Within ML-DFT (r2SCAN), Zn2OS (I-42d) is found to have a mean electron effective mass of 0.20 m_e.
Within ML-r2SCAN+rVV10, the Pd(100)–ZrNCl monolayer interface is found to have a unrelaxed work of separation of 0.6 J/m².